Tl2Co3F8 in C2/m | ML-r2SCAN+U | mean electron effective mass: 1.05 electron masses